Surrogate-model predictions

- film of ThRh3(100) on Cr3C2(101): ML-r2SCAN+rVV10 work of separation 4.24 J/m²
- Fm-3m Au(110) on Cmcm InVO4(010): ML-r2SCAN+rVV10 (remark: this method failed a lab check: work of separation) work of separation 0.78 J/m²
- NiAl(110) on top of CaMoO4(001): ML-r2SCAN+rVV10 (remark: this method failed a lab check: a work of adhesion's change between two substrates) work of separation 0.8 J/m²
- film of TbTe(100) on Cd(0001): ML-r2SCAN+rVV10 work of separation 0.78 J/m²
- film of MoSi2(001) on GdScO3(001): ML-r2SCAN+rVV10 (remark: this method failed a lab check: work of separation) work of separation 2.22 J/m²
- film of ZrS(001) on RuGe(100): ML-r2SCAN+rVV10 (remark: this method failed a lab check: work of separation) work of separation 1.55 J/m²
- film of SrS2(001) on OsP2(101): ML-r2SCAN+rVV10 work of separation 2.26 J/m²
- Fm-3m CoSi2(110) on Pm-3m ErMg(111): ML-r2SCAN+rVV10 work of separation 3.3 J/m²
- film of In(110) on Cu3TaS4(100): ML-r2SCAN+rVV10 (remark: this method failed a lab check: work of separation) work of separation 0.84 J/m²
- Pm-3m Pd3Sn(111) on C2/c SnNb2O6(100): ML-r2SCAN+rVV10 (remark: this method failed a lab check: work of separation) work of separation 1.06 J/m²
- Bi(0001) on top of NaCl(110): ML-r2SCAN+rVV10 (remark: this method failed a lab check: a work of adhesion's change between two substrates) work of separation 0.25 J/m²
- film of FeAl6(100) on YbHg(110): ML-r2SCAN+rVV10 work of separation 2.15 J/m²
- film of cubic La(111) on SnSe2(0001): ML-r2SCAN+rVV10 (remark: this method failed a lab check: work of separation) work of separation 3.13 J/m²
- V(110) on top of B2O3(01−11): ML-r2SCAN+rVV10 (remark: this method failed a lab check: a work of adhesion's change between two substrates) work of separation 1.44 J/m²
- film of Ni2Ge(100) on Zr2Se(100): ML-r2SCAN+rVV10 work of separation 2.1 J/m²
- film of Mo3Si(100) on InSe(0001) (P-6m2): ML-r2SCAN+rVV10 (remark: this method failed a lab check: work of separation) work of separation 1.78 J/m²